Machine-learning estimates, not calculations

[ML-r2SCAN+rVV10] film of Ni3Sn4 (20-1) [C2/m] on Co2FeAl (111) [Fm-3m]: work of interfacial separation = 3.47 J m-2
[ML-r2SCAN+rVV10] film of ThRh3 (100) [Pm-3m] on SrUO4 (01-12) [R-3m] (remark: this method failed a lab check: work of separation): work of interfacial separation = 1.64 J m-2
[ML-r2SCAN+rVV10] film of WB2 (10-12) [P6_3/mmc] on Mo2N (001) [I4_1/amd]: work of interfacial separation = 3.83 J m-2
[ML-r2SCAN+rVV10] P-3m1 SnSe2(0001) on Pbam Pb3O4(100): work of interfacial separation = 0.24 J m-2
[ML-r2SCAN+rVV10] film of Bi2Ir2O7 (111) [Fd-3m] on NiSi2 (111) [Fm-3m]: work of interfacial separation = 3.33 J m-2
[ML-r2SCAN+rVV10] Cu (111)/LiTaO3 (11−20) (remark: this method failed a lab check: a work of adhesion's change between two substrates): work of separation (WoS) = 0.88 J m-2
[ML-r2SCAN+rVV10] R-3m LiPb(10-11) on Im-3m Fe(100): work of interfacial separation = 2.22 J m-2
[ML-r2SCAN+rVV10] film of Ta2C (0001) [P-3m1] on RbSmS2 (0001) [R-3m] (remark: this method failed a lab check: work of separation): work of interfacial separation = 0.4 J m-2